Estimates from a network trained on simulations.

BiIn₃Te(1 0 -3) slab (No. 11) by ML-r2SCAN+rVV10 -> work function φ 4.21 eV
Eu in contact with GaN(000-1) by ML-r2SCAN with HSE06 band edges (remark: this method failed a lab check) -> Schottky barrier Φ_n 1.02 eV
Sn₀.₈₁Zr₀.₁₁In₀.₀₈O₁.₉₆ glass by ML-r2SCAN with HSE06's shift (remark: a learned potential made the glass; this method failed a lab check) -> estimated optical band gap (Tauc) 2.57 eV
Ca₀.₈₃La₀.₁₁Nb₀.₀₆O₁.₁₄₅ glass by ML-r2SCAN with HSE06's shift (remark: a learned potential made the glass; this method failed a lab check) -> estimated optical band gap (Tauc) 4.38 eV
AlNdSrGeO₆(21-31) slab (No. 146) by ML-r²SCAN -> specific surface energy 1.50 J m-2
C2/c SrGa4O7(100) on I4/mmm Na2HgO2(001), fit 3 by ML-r2SCAN+rVV10 with HSE06 band edges -> VBO (SrGa₄O₇ − Na₂HgO₂) -0.53 eV
In₀.₈₇₅Al₀.₁₂₅As₀.₄₃₇₅Sb₀.₅₆₂₅/InₓAl₁₋ₓSb (x = 0.125) heterostructure (substrate: GaP₀.₀₆₂₅Sb₀.₉₃₇₅(001)) by ML-HSE06 + SOC (remark: this method failed a lab check) -> VBO (In₀.₈₇₅Al₀.₁₂₅As₀.₄₃₇₅Sb₀.₅₆₂₅ − In₀.₁₂₅Al₀.₈₇₅Sb) 0.15 eV
pentlandite-type RuCo₈S₈, single Co ↔ Ru site swap, charge: 0 by ML-r²SCAN -> E_f (close antisite pair) 1.14 eV
Ge2Nb2N5 (R3m) by ML-r²SCAN -> shear elastic modulus 61 GPa
Zr₃Ir gate electrode on a-ZrO₂, with 4.5 interfacial O atoms per nm² by ML-r²SCAN (remark: a learned potential made the glass) -> unrelaxed interfacial separation energy per unit area 3.99 J m-2
CaRb₄F₆ (No. 167) by ML-r2SCAN+rVV10 -> shear elastic modulus 15.6 GPa
ThSiO₄(100) (I4₁/amd) covered by Pb(110) (Fm-3m) by ML-r2SCAN+rVV10 with HSE06 band edges (remark: this method failed a lab check) -> Schottky barrier Φ_n 2.38 eV
HgCdMgO₃ (No. 123) by ML-r²SCAN (remark: without LO-TO splitting) -> highest optical phonon frequency at Γ 620 cm⁻¹
GaP/GaAs on GaAs(001) by ML-HSE06 + SOC (remark: this method failed a lab check) -> CBO (GaAs − GaP) -0.01 eV
Si₀.₄₃Mg₀.₃₁Na₀.₂₆O₁.₃ glass by ML-r2SCAN+rVV10 (remark: a learned potential made the glass) -> ΔE_f -2.85 eV/atom
Mo₂N(001) (I4₁/amd) grown on Si(111) (Fd-3m) by ML-r2SCAN+rVV10 (remark: this method failed a lab check) -> work of interfacial separation 2.87 J m-2
V₅MgC₆ (No. 12) by ML-r²SCAN -> shear elastic modulus 198 GPa
largely disordered AlPt gate electrode on a-HfSiO₄ by ML-r²SCAN (remark: a learned potential made the glass; this method failed a lab check) -> metal gate effective work function 4.32 eV
AgFeS₂O₈(1 1 0) slab (No. 12), from the bulk band edges by ML-HSE06 -> valence band maximum below the vacuum level 9.65 eV
TiRu in contact with H-terminated diamond(110) by ML-r2SCAN with HSE06 band edges (remark: this method failed a lab check) -> Schottky barrier Φ_n 4.78 eV
YKS₂ (No. 166) by ML-HSE06 -> high-frequency relative permittivity 4.32
Si₀.₂Te₀.₂₇Se₀.₄₉S₀.₀₄ glass by ML-r2SCAN+D3 (remark: a learned potential made the glass) -> formation energy E_f -0.19 eV/atom
Fe₄In₂Al₂GdO₁₂ (No. 9) by ML-r²SCAN -> shear elastic modulus 65 GPa
Cr₂SiGeS₂O₁₆ (No. 147), Si_Cr, in the growth that favours it most by ML-r2SCAN with HSE06 band edges (remark: further charges may be stable) -> defect formation energy at mid-gap 2.50 eV
AgGaTe₂(101) (I-42d) covered by SrGa₄(112) (I4/mmm) by ML-r2SCAN+rVV10 with HSE06 band edges (remark: this method failed a lab check) -> Schottky barrier Φ_n 0.44 eV
MgS₀.₄₃₇₅Se₀.₅Te₀.₀₆₂₅/Ge₁₋ₓSnₓ (x = 0.09375) heterostructure (substrate: ZnSe(110)) by ML-HSE06 + SOC (remark: this method failed a lab check) -> CBO (Ge₀.₉₀₆₂₅Sn₀.₀₉₃₇₅ − MgS₀.₄₃₇₅Se₀.₅Te₀.₀₆₂₅) -0.51 eV
KLaNi4As4 (P4/mmm) by ML-r2SCAN, quasi-harmonic to first order -> mean linear thermal expansion coefficient at room temperature from r2SCAN 17.4 ppm/°C
CuLa₃O₂S₃(1 0 0) slab (No. 62), from the bulk band edges by ML-HSE06 -> valence band maximum below the vacuum level 5.14 eV
BP(110) (F-43m) covered by PtCoO₂(01-12) (R-3m) by ML-r2SCAN+rVV10 with HSE06 band edges (remark: this method failed a lab check) -> Schottky barrier Φ_n 1.10 eV
Fd-3m LaRu2(111) on F-43m ZnTe(110), fit 2 by ML-r2SCAN+rVV10 (remark: this method failed a lab check) -> work of interfacial separation 1.57 J m-2
Si₀.₄₂P₀.₃₃Ti₀.₂₅O₂.₁₆₅ glass by ML-r2SCAN+rVV10 (remark: a learned potential made the glass) -> Young's modulus 63 GPa
HfFr₄Te₄ (No. 14) by ML-r²SCAN -> E_f -1.23 eV/atom